Estimates, from a fitted model

Table. ML-estimated average atomic volume [Å³].
Gd4FeY2Se10 is 23.9
Tb2Li3KTe5 is 29.6
InCs3As2 is 41.0
Cs4H3S3O12F is 17.15
AuMgCa is 23.6
Sc5Hg2P3Se5 is 21.9
NiK2Cl4 (I4/mmm, tetragonal) is 26.7
AgCd9Eu4Sb10 is 29.0
ZrSrC2O7 is 12.44
SrAs3Pd5 is 17.63
MnY6Cs3I2Br21 is 36.0
Mo2FeBa2HO9 is 14.50
Ga2H7B7P2IBr is 15.21
TaSm3Se3O4 is 18.24
Fe1.8Mg0.38Mn0.02La0.8O4 is 11.84
Cu2YSb2Se2O4 is 16.41
Nb2B3 is 10.09
HfBi2Pd is 23.3
Ti2KSiH3O8 is 11.29
SnAgP2S6 is 21.9
Ru3HfCs2O9 is 15.24
Li6Zn4C6O19 is 9.47
Tb2Mg3Ag9P7 is 18.65
F7NaSiTl2 (P4/mbm, tetragonal) is 15.73